# Properties predicted by machine learning for possibly hypothetical materials (not calculations)

ML-HSE run on Y10Ta4O25 (Pm), (011) surface, from the bulk band edges finished: ionization potential (IP) = 7.06 eV
ML-r2SCAN+rVV10 run on Al1 Ca3 S8 Sc1 Si1 (Pc), pair of Sc_Si and Si_Sc antisite defects, charge: 0 finished: total energy change on exchanging the positions of two nearby atoms = 2.10 eV
ML-r2SCAN with HSE06 band edges run on As1 Be1 Cd1 Ge2 S3 (P-1), Cd vacancy defect (VCd) (remark: further charges may be stable) finished: ε(0/−1) − Ev = 0.28 eV
ML-r2SCAN+rVV10 run on monolayer WSe2 on Pt(100) finished: unrelaxed interfacial cleavage energy = 1.27 J/m^2